According to ML-r²SCAN, crystalline Ag₃Ti deposited on Al₂O₃, with 7 interfacial O atoms per nm² (remark: a learned potential made the glass) has an unrelaxed work of separation of 3.14 J m⁻².
According to ML-HSE06 + SOC, the interface of AlAs₀.₅₆₂₅P₀.₄₃₇₅ with In₀.₀₆₂₅Ga₀.₉₃₇₅As on a (001) InP substrate (remark: this method failed a lab check) has a conduction band step from the first layer to the second layer of -0.24 eV.